{"compound": "Zr2InSb3", "space_group": "P-4m2", "method": "ML-r2SCAN", "incompressibility [GPa]": 90}
{"compound": "orthorhombic CoLaO4", "space_group": "Pbca, no. 61", "method": "ML-r2SCAN+rVV10", "incompressibility [GPa]": 111}